Ba11As6S26 (P1) by ML-r²SCAN+rVV10 → mean electron mass 1.18 m_e
AlPu$_2$SbO$_6$ (R3m, rhombohedral) by ML-r²SCAN+U → mean electron mass 6.2 m_e
double perovskite UZnSr$_2$O$_6$ by ML-r2SCAN → mean electron mass 29 m_e
CaCu2GeS4 (I222) by ML-r2SCAN → mean electron mass 0.54 m_e
NaY(CO3)2 (C2/c) by ML-r2SCAN → mean electron mass 1.50 m_e
MoGaO$_5$ (Pm, monoclinic) by ML-r²SCAN+U+rVV10 → mean electron mass 5.4 m_e
Sn$_2$BaTeSe$_2$ (P$\bar{3}$m1, trigonal) by ML-r²SCAN+rVV10 → mean electron mass 0.236 m_e
N7H14INaO6 (C2221) by ML-r²SCAN+rVV10 → mean electron mass 4.8 m_e